Estimated by a model fitted to DFT

formula	space group	system	functional	result
baddeleyite-type hafnium dioxide	-	Ta_Hf–Nb_Hf pair	ML-estimated HSE06	binding energy (positive if they attract) (between neutral defects) 0.37 eV
h-boron nitride	-	Cl_N–Ba_B pair	ML-predicted HSE06	binding energy (positive if they attract) (Ba_B(-1) + Cl_N(+2) → Ba_B–Cl_N(+1)) 3.79 eV
gallium(III) nitride (GaN)	-	Ge_Ga–Ca_Ga pair	surrogate HSE06	binding energy (positive if they attract) (Ca_Ga(-1) + Ge_Ga(+1) → Ca_Ga–Ge_Ga(0)) 0.56 eV
rhombohedral LaAlO3	R-3c	Si on Al's site next to W on Al's site	ML-predicted HSE06	binding energy (positive if they attract) (Si_Al(+1) + W_Al(+3) → Si_Al–W_Al(+4)) -0.26 eV
cubic diamond (carbon)	-	Cu_i–V_C pair	ML-estimated HSE06	binding energy (positive if they attract) (between neutral defects) 7.04 eV
cubic yttrium(III) oxide	#206	Co_i–Mg_Y pair	surrogate HSE06	binding energy (positive if they attract) (Mg_Y(-1) + Co_i(+1) → Mg_Y–Co_i(0)) 0.73 eV
silicon (Si)	-	Na_i–F_i pair	estimated HSE06	binding energy (positive if they attract) (F_i(+1) + Na_i(+1) → F_i–Na_i(+2)) -0.15 eV
alpha-quartz silicon dioxide	-	N_i–H_i pair	ML-HSE06	binding energy (positive if they attract) (H_i(+1) + N_i(+1) → H_i–N_i(+2)) -0.86 eV
monoclinic ZrO2	P21/c	Na on Zr's site next to Ta on Zr's site	estimated HSE06	binding energy (positive if they attract) (Na_Zr(-3) + Ta_Zr(0) → Na_Zr–Ta_Zr(-3)) 0.15 eV
2H-molybdenum(IV) sulfide	-	Mn_i–Ga_Mo pair	ML-predicted HSE06	binding energy (positive if they attract) (Ga_Mo(-2) + Mn_i(+1) → Ga_Mo–Mn_i(-1)) 2.46 eV
3C-SiC	F-43m	Be on Si's site next to Sn on C's site	estimated HSE06	binding energy (positive if they attract) (Fermi level at the valence band's top) 3.25 eV
α-aluminium oxide	-	H_i–Fe_Al pair	ML-HSE06	binding energy (positive if they attract) (Fermi level at the valence band's top) -0.78 eV